Estimates for ideal, clean interfaces

Q: What does ML-estimated r2SCAN+rVV10 give for oP₁₀-CrB₄(001) grown on hexagonal Be(101̄1)?
A: The work of interfacial separation is 3.84 J/m2.